monoclinic dibarium trisilicate in P2₁, no. 4 by ML-DFT (r2SCAN) -> hole mass 14 m_e
non-crystalline Ti–Si–Mg–O–N (17.2 at.% Ti, 16.8 at.% Si, 4.2 at.% Mg, 40.8 at.% O and 21 at.% N) by ML-DFT (r2SCAN) (remark: a learned potential made the glass) -> estimated gap with tail states 2.0 eV
SrGaGe in P3m1, (11-20) surface by ML-r2SCAN+rVV10 -> work function 3.6 eV
amorphous Ti₀.₆₇Nb₀.₃₃O₂.₁₇ by ML-r2SCAN with HSE06's shift (remark: a learned potential made the glass; this method failed a lab check) -> estimated Tauc gap 4.0 eV
Ti₂Pd₃/GaAs(001) metal-semiconductor junction by ML-DFT (r2SCAN) -> interface energy 0.4 J/m²
tetragonal TaAs(103)/orthorhombic SrBi₂Ta₂O₉(100) by ML-r2SCAN+rVV10 with HSE06 band edges (remark: this method failed a lab check) -> electron barrier 0.6 eV
monoclinic Ca₄Ga₇FeO₁₆ in P2₁, no. 4, Mg atom occupying a Ga lattice site (Mg_Ga) by ML-hybrid DFT (HSE06) (remark: further charges may be stable) -> transition level above valence band (+1/0) 0.5 eV
orthorhombic ErNiPd₂ in Cmcm, no. 63 by ML-DFT (r2SCAN) -> phonon-limited resistivity at 300 K 17 μΩ cm
hexagonal PoCl₂ in P6₃/mmc, no. 194, (0001) slab, from the bulk band edges by ML-hybrid DFT (HSE06) -> ionization energy 7.1 eV
Sc3CrS6 in R-3, (10-11) surface by ML-r2SCAN+rVV10 -> ionization energy 5.8 eV
TiN(001)/InTaO₄(010) (wolframite structure) interface by ML-r2SCAN+rVV10 (remark: this method failed a lab check) -> work of separation 1.6 J/m²
orthorhombic Sc₆MnIr₅ in Cmmm, no. 65, (100) slab by ML-DFT (r2SCAN) -> surface energy 1.9 J/m2
hexagonal silver in P6₃/mmc, no. 194, dilute Zr solute by ML-DFT (r2SCAN) -> heat of solution from its element 0.4 eV
monoclinic Ba₃Ca₆Ga₁₇Sn₃Pd₃Pt₈ in Pm, no. 6 by ML-DFT (r2SCAN) -> shear modulus 32 GPa
rhombohedral Zr₂V₃Mo in R-3m, no. 166 by ML-DFT (r2SCAN) -> plasma frequency 3.4 eV
tetragonal Ca₁₁La₃Y₅Sc₈O₂₈ in I4mm, no. 107 by ML-DFT (r2SCAN) -> bulk modulus 125 GPa
amorphous Hf₀.₈₉Si₀.₁₁Ox by ML-r2SCAN+rVV10 (remark: a learned potential made the glass) -> Young's modulus 141 GPa
KBa2PaS5 in Immm by ML-r2SCAN+rVV10 -> estimated band gap 1.7 eV
Cu(111)/Ca-terminated CaSnO₃(010) (orthorhombic perovskite structure) interface by ML-r2SCAN+rVV10 with HSE06 band edges -> electron barrier 0.8 eV
NbV7O8 in P21, at 300 K by ML-r2SCAN+U -> isotopically pure lattice thermal conductivity 16 W/(m K)
amorphous Sn61Zn27In12 oxide by ML-r2SCAN+rVV10 (remark: a learned potential made the glass) -> Young's modulus 120 GPa
monoclinic Hg₂CdS₃ in Cc, no. 9, S-on-Hg antisite defect (S_Hg), at the defect's most favorable μ limit by ML-r2SCAN+rVV10 with HSE06 band edges (remark: further charges may be stable) -> formation energy with Fermi level in mid gap 1.6 eV
orthorhombic K₂AgAs in Cmcm, no. 63, neutral vacancy on the Ag sublattice (V_Ag), Ag-rich by ML-DFT (r2SCAN) -> formation energy 1.3 eV
amorphous Se₀.₇₆Sb₀.₁₄Te₀.₁ by ML-r2SCAN with HSE06's shift (remark: a learned potential made the glass; this method failed a lab check) -> estimated Tauc gap 1.1 eV
tetragonal CsTaW₃Se₂S₆ in P4mm, no. 99, at a temperature of 300 K by ML-r2SCAN+rVV10 -> isotopically pure lattice thermal conductivity 6 W/(m K)
ZnO/4H-SiC by ML-r2SCAN with hybrid band edges (remark: a learned potential made the glass; this method failed a lab check) -> electron barrier -1.8 eV
GaSb₀.₈₇₅As₀.₁₂₅–In₀.₅Al₀.₂₅Ga₀.₂₅Sb heterointerface, coherently strained to (001)-oriented InP by ML-HSE06 + SOC (remark: this method failed a lab check) -> hole barrier from the first layer into the second -0.1 eV
orthorhombic PbB₅O₇F₃ in Cmc2₁, no. 36, B-on-F antisite defect (B_F) by ML-r2SCAN with HSE06 band edges (remark: further charges may be stable) -> transition level above valence band (0/-1) 3.7 eV
Ge2NiO4 in Imma by ML-r2SCAN+U (remark: without LO-TO splitting) -> highest zone-center phonon frequency 715 cm-1
K2NaAlH6 in R-3m, H vacancy by ML-r2SCAN with HSE06 band edges (remark: further charges may be stable) -> transition level above valence band (+1/0) 2.5 eV
amorphous Se74Sr26 oxynitride with 28% N by ML-DFT (r2SCAN) (remark: a learned potential made the glass) -> formation energy -1.5 eV/atom
trigonal Ba₃SrNb₂O₉ in P-3m1, no. 164 by ML-DFT (r2SCAN) (remark: without LO-TO splitting) -> highest zone-center phonon frequency 816 cm-1